Approximate values: calculated results with some random noise added.

[approximate hybrid DFT (HSE06)] The ε(+1/+2) − E_v for a Mg_{Zr}-Nb_{Zr} pair in monoclinic ZrO₂ (P2₁/c, No. 14) (remark: the host may rearrange around Mg_Zr–Nb_Zr(+2); the host may rearrange around Mg_Zr–Nb_Zr(+1)) is about 0.39 eV.
If approximate PBE0 is used for B on Al's site in wurtzite AlN (P63mc), the resulting ε(0/+1) − E_v is about 1.31 eV.
If approximate r²SCAN+rVV10 with HSE06 band edges is used for HfNI/SnS bilayer (remark: this method failed a lab check: barrier for holes), the resulting VBO (SnS relative to HfNI) is 0.42 eV.
Our approximate DFT (r2SCAN) estimate of the partition energy ΔE (in Ge − in Si₀.₂₅Ge₀.₇₅) for Zn substituting for Ge or Si at the interface of Ge grown on Si₀.₂₅Ge₀.₇₅(001) (1.59×10¹⁴ cm⁻²) (remark: the alloy is an ordered stand-in) is about -0.31 eV.
Evaluating the association energy for F_{O}⁺¹ + Hf_{Al}⁺¹ -> (F_{O}–Hf_{Al})⁺² (> 0 is attractive) for F on O's site next to Hf on Al's site in theta-Al2O3 (C2/m) with approximate hybrid DFT (HSE06) gives about -0.89 eV.
Approximate r²SCAN+rVV10 with HSE06 band edges | the Ta (110)/HfO₂ (001) (tetragonal zirconia type) interface | φ_Bn | about 1.58 eV
Going by approximate hybrid DFT (HSE06), the ε(0/+2) − E_v for an O_{As}-Hᵢ pair in zinc blende AlAs (F4̄3m, No. 216) should be about 0.62 eV.
Approximate r²SCAN+rVV10 with HSE06 band edges | Mo0.5W0.5Se2 on MoSe2 | CBO (Mo₀.₅W₀.₅Se₂ relative to MoSe₂) | about 0.05 eV
Note that the approximate r²SCAN+rVV10 with HSE06 band edges VBO (SnS₂ relative to BaCO₃) for the trigonal SnS₂ (0001)/orthorhombic BaCO₃ (001) heterojunction is -1.09 eV.
Applied to a Sc_{Mg}-Sc_{Mg} pair in rock salt MgO, approximate hybrid DFT (HSE06) gives the association energy for neutral pair from neutral constituents (> 0 is attractive) as about 1.21 eV.
For the Φ_Bn shift for sample 3 of the contact of amorphous Ti₀.₅₀(Si,Ge)0.50 on Si₀.₅Ge₀.₅ with Ge replaced by B at plane 3, site 3 (2 Ge and 2 Si neighbours), the approximate r²SCAN (VASP, relaxed) value is 0.64 eV.
Applied to a LaSi₂ contact to c-BN (110) (remark: this method failed its lab check), approximate r²SCAN with HSE06 band edges gives the φ_Bp as 3.3 eV.
Within approximate r²SCAN (VASP, relaxed), the Φ_Bn shift for the As-on-Si defect in atomic layer 2 (site 3, next to 4 Si atoms) of the Si/amorphous Ti₀.₃₃Si₀.₆₇ junction, sample 4 comes to about -0.43 eV.
For Si on Al's site next to Si on Al's site in theta-Al2O3 (C2/m), the metastable E_c − ε(+1/+2) at the approximate hybrid DFT (HSE06) level of theory is 0.7 eV.
For triclinic Mg₂V₂O₇ (001) with a cubic CoSi₂ (110) overlayer (remark: this method failed a lab check: a barrier's change between two metals on one substrate), approximate r²SCAN+rVV10 with HSE06 band edges gives the φ_Bn as about 0.23 eV.
For reference, the approximate DFT (r2SCAN) ε(-1/0) − E_v for a P_{Ge}-v_{Ge} pair in α-quartz GeO₂ (remark: the host may rearrange around P_Ge–v_Ge(0); P_Ge–v_Ge can rearrange into a lower defect) is 2.00 eV.
The short answer is that the approximate hybrid DFT (HSE06) ε(-1/0) − E_v for an Y_{Hf}-Y_{Hf} pair in hafnon (HfSiO₄) is 0.70 eV.
Approximate DFT (r2SCAN) puts the diffusion activation energy for vacancy-mediated Au diffusion on the Cu sublattice in Cu (Fm3̄m, No. 225, fcc) at 1.6 eV.
